{"formula": "triclinic HfV3O6", "sg": "P1", "xc": "ML-r2SCAN meta-GGA", "remark": "without LO-TO splitting", "highest phonon wavenumber at q = 0 (without LO–TO splitting) [cm⁻¹]": 674}
{"formula": "InGaSb2 (100) [zincblende (110)] on a Co2FeAl (100) substrate", "xc": "ML-r²SCAN+rVV10", "remark": "this method failed a lab check", "work of interfacial separation [J/m2]": 2.5}
{"formula": "4H-SiC/a-Nb0.9Dy0.1O2.4 interface", "xc": "ML-r²SCAN with hybrid band edges", "remark": "a learned potential made the glass; this method failed a lab check; 4f levels left out", "conduction band offset (barrier for electrons) [eV]": -0.2}
{"formula": "amorphous SiO2–GeO2–BaO (67 mol% SiO2, 29 mol% GeO2, 4 mol% BaO)", "xc": "ML-r2SCAN meta-GGA", "remark": "a learned potential made the glass", "static dielectric constant": 4.8}
{"formula": "GaSb0.875As0.125/In0.3125Al0.6875As0.0625P0.9375 heterostructure, (001) orientation, at the in-plane lattice constant of GaAs", "xc": "ML-HSE06+SOC", "remark": "this method failed a lab check", "valence-band offset (first layer minus the second layer) [eV]": 1.8}
{"formula": "monoclinic NiFe2F8", "sg": "C2", "xc": "ML-r²SCAN+U", "hole effective mass [m_e]": 11}
{"formula": "monoclinic Ag2Zn3F8", "sg": "C2/m", "case": "(100) surface", "xc": "ML-r2SCAN meta-GGA", "valence band maximum below the vacuum level [eV]": 5.9}
{"formula": "rhombohedral CsTmS2", "sg": "R-3m", "case": "F on the S site", "xc": "ML-HSE06 hybrid DFT", "remark": "further charges may be stable; 4f levels left out", "E(+/0) - E_VBM [eV]": 3.0}